Rough figures, taken from calculations and perturbed at random

- zincblende indium monophosphide [F4̄3m], N incorporated on the P sublattice adjacent to N incorporated on the P sublattice: approximate HSE association energy (neutral defects, energy cost of separating the pair) -0.22 eV
- HfO2 [Pca21], Sc on Hf's site next to Sr on Hf's site: approximate HSE (remark: the host may rearrange around Sc_Hf–Sr_Hf(+1); the host may rearrange around Sr_Hf(+1)) association energy (Sc_{Hf}⁰ + Sr_{Hf}⁺ → (Sc_{Hf}-Sr_{Hf})⁺, energy cost of separating the pair) 0.74 eV
- beta-trisilicon tetranitride, P incorporated on the Si sublattice adjacent to Ge incorporated on the Si sublattice: approximate HSE association energy (Ge_{Si}⁰ + P_{Si}⁻ → (Ge_{Si}-P_{Si})⁻, energy cost of separating the pair) 0.44 eV
- indium gallium zinc oxide [P2/m], Ga vacancy adjacent to Sn incorporated on the Ga sublattice, alloy in an ordered configuration: approximate HSE (remark: v_Ga can rearrange into a lower defect) association energy (Sn_{Ga}⁺ + V_{Ga}³⁻ → (Sn_{Ga}-V_{Ga})²⁻, energy cost of separating the pair) 2.02 eV
- hexagonal gallium mononitride, Fe incorporated on the Ga sublattice adjacent to As incorporated on the N sublattice: approximate HSE association energy (neutral defects, energy cost of separating the pair) -0.13 eV
- diamond cubic elemental silicon [Fd3̄m], Cu interstitial adjacent to substitutional Ga: approximate HSE association energy (neutral defects, energy cost of separating the pair) 1.43 eV
- 4H-SiC [P63mc], As on Si's site next to P on Si's site: approximate HSE association energy (As_{Si}⁺ + P_{Si}⁺ → (As_{Si}-P_{Si})²⁺, energy cost of separating the pair) -0.71 eV
- anatase (titanium(IV) oxide), N incorporated on the O sublattice adjacent to Mg incorporated on the Ti sublattice: approximate HSE association energy (Mg_{Ti}²⁻ + N_{O}⁴⁺ → (Mg_{Ti}-N_{O})²⁺, energy cost of separating the pair) 0.98 eV
- monoclinic ZrO2 [P21/c], Nb on Zr's site next to a vacancy of O: approximate HSE association energy (Nb_{Zr}⁻ + V_{O}⁰ → (Nb_{Zr}-V_{O})⁻, energy cost of separating the pair) 0.41 eV
- 2H-tungsten(IV) selenide, O incorporated on the Se sublattice adjacent to Cl incorporated on the Se sublattice: approximate HSE association energy (neutral defects, energy cost of separating the pair) 0.46 eV
- B3 aluminium arsenide, Be incorporated on the Al sublattice adjacent to Be incorporated on the Al sublattice: approximate HSE association energy (Be_{Al}⁻ + Be_{Al}⁻ + 2 h⁺ → (Be_{Al}-Be_{Al})⁰, energy cost of separating the pair) 0.18 eV
- zincblende SiGe, Ga incorporated on the Si sublattice adjacent to C incorporated on the Si sublattice, alloy in an ordered configuration: approximate HSE (remark: C_Si–Ga_Si(-1) can rearrange into a lower defect; C_Si(0) can rearrange into a lower defect) association energy (C_{Si}⁰ + Ga_{Si}⁻ → (C_{Si}-Ga_{Si})⁻, energy cost of separating the pair) 0.1 eV